# Approximate values from a learned model for known or invented materials (not simulated directly)

* orthorhombic CuPaTe2S5 in #36: ML-r²SCAN+rVV10 effective mass of electrons 3.9 mₑ
* tetragonal Ca3AlS4 in #121: ML-r2SCAN meta-GGA bulk elastic modulus 48.5 GPa
* rhombohedral Gd3NbPBr6O5 in #167: ML-HSE06 hybrid DFT estimated bandgap 2.32 eV
* amorphous ZrO2 covered by largely disordered TaY: ML-r2SCAN meta-GGA (remark: a learned potential made the glass) work per unit area to separate the interface without relaxation 4.81 J/m²
* ZnAl3SnN5 in I-4: ML-r2SCAN meta-GGA (remark: without LO-TO splitting) highest-frequency Γ mode without LO–TO splitting 746 cm^-1
* ScAuGeAs in P4/nmm, (100) surface: ML-r2SCAN meta-GGA vacuum work function 4.53 eV
* monoclinic C6H8FeNaN3O10 in #13: ML-r²SCAN+U+rVV10 effective mass of electrons 4.6 mₑ
* amorphous SiO2/HfO2 with a mixed-oxide dipole layer (75% Cs, 25% La): ML-r2SCAN meta-GGA (remark: a learned potential made the glass; this method failed a lab check; the HfO2 is largely crystalline) ΔVth -1.866 V
* monoclinic NaCdAlP2 (100) in #10: ML-r2SCAN meta-GGA VBM depth below vacuum 3.26 eV
* amorphous C88B4Si8 at 3.424 g/cm³: ML-r2SCAN meta-GGA (remark: a learned potential made the glass) static k value 11.6
* orthorhombic Ba3PdAu3 (100) in #44: ML-r2SCAN meta-GGA vacuum work function 2.59 eV
* LuZn11 in Pm-3m: ML-r2SCAN meta-GGA ωp 4.48 eV
* hexagonal YAuB in #189: ML-r2SCAN meta-GGA ρ(300 K) 60 μΩ-cm
* orthorhombic Cd2HfSiN4 (210) in #31: ML-r2SCAN meta-GGA surface energy γ 1.42 J/m²
* amorphous As70In30 oxynitride with 57% N: ML-r²SCAN with HSE06's shift (remark: a learned potential made the glass; this method failed a lab check) estimated Tauc optical gap 2.69 eV
* junction between YxBi1−xScO3 (x = 0.5) and SrxPb1−xSnO3 (x = 0.5) (substrate: Sr0.5Pb0.5ZrO3(001)): an ML model of a dielectric-dependent hybrid+SOC (remark: this method failed a lab check) ΔEc (second layer relative to the first layer) -1.26 eV
* Si2Te3 in R-3, Te on Si's site: ML-r²SCAN with HSE06 band edges (remark: further charges may be stable) (+/0) defect level above the top of the valence band 0.47 eV
* Cu(100) on a Cu2GeS3(010) substrate: ML-r²SCAN+rVV10 with HSE06 band edges (remark: this method failed a lab check) Schottky barrier Φn 0.43 eV
* tetragonal Ra2CrCoO6 in #139: ML-r²SCAN+U (remark: without LO-TO splitting) highest-frequency Γ mode without LO–TO splitting 680 cm^-1
* orthorhombic VFeB2 in #38: ML-DFT (PBEsol) ρ(300 K) 25.2 μΩ-cm
* film of TiB2(0001) on cubic CdSe(100): ML-r²SCAN+rVV10 (remark: this method failed a lab check) work of separation 3.03 J/m²
* non-crystalline SnZnMgInOx (Sn:Zn:Mg:In = 36:23:21:20): ML-r²SCAN+rVV10 (remark: a learned potential made the glass) gravimetric density 5.95 g/cm^3
* Ti3Al3V2Ni4 in Pmm2: ML-r2SCAN meta-GGA ΔEf -0.45 eV/atom
* Ni(111) on TiO2-ended BaTiO3(001) (cubic perovskite structure): ML-r²SCAN+rVV10 (remark: this method failed a lab check) work of separation 1.78 J/m²
* tetragonal RbBa4Se5 (100) in #87: ML-r²SCAN+rVV10 surface energy γ 0.44 J/m²
* amorphous ZrO2 covered by Al3Co: ML-r2SCAN meta-GGA (remark: a learned potential made the glass) work per unit area to separate the interface without relaxation 1.88 J/m²
* Pd3AuBi8 in R-3: ML-r2SCAN meta-GGA bulk elastic modulus 77 GPa
* amorphous Si67La18Al15 oxide: an ML model of a learned potential specific mass 3.05 g/cm^3
* PGa2Se4 in P4/nnc, (100) surface, from the bulk band edges: ML-r2SCAN meta-GGA VBM depth below vacuum 6.06 eV
* amorphous Mg53Se47 oxide: an ML model of a learned potential specific mass 3.46 g/cm^3
* orthorhombic Sc2CoRhGa4 (120) in #38: ML-r2SCAN meta-GGA surface energy γ 1.48 J/m²
* monoclinic Nb3AuCa in #12: ML-r2SCAN meta-GGA modulus of elasticity in shear 34.5 GPa